Estimated by a model fitted to DFT

{"formula": "Fm-3m lanthanum monosulfide (100)/Pm-3m MgPd(110)", "xc": "ML-r2SCAN+rVV10", "work of interfacial separation [J m-2]": 1.33}
{"formula": "Fm-3m gold(111)/P-1 magnesium pyrovanadate (010)", "xc": "ML-r2SCAN+rVV10", "remark": "this method failed a lab check: work of separation", "work of interfacial separation [J m-2]": 0.45}
{"formula": "I4/mmm NbGa3(112)/Pnma tin monosulfide (100)", "xc": "ML-r2SCAN+rVV10", "remark": "this method failed a lab check: work of separation", "work of interfacial separation [J m-2]": 0.69}
{"formula": "Pm-3m ErMg(111) on Pm-3m TiIr3(100)", "xc": "ML-r2SCAN+rVV10", "work of interfacial separation [J m-2]": 4.31}